Output of a DFT surrogate for known or invented materials.

At the ML-r²SCAN+rVV10 with HSE06 band edges level, DyCl3(010) (Cmcm) covered by AlSb(110) (F-43m) (remark: 4f levels left out) shows a valence offset (film less substrate) of 3.42 eV.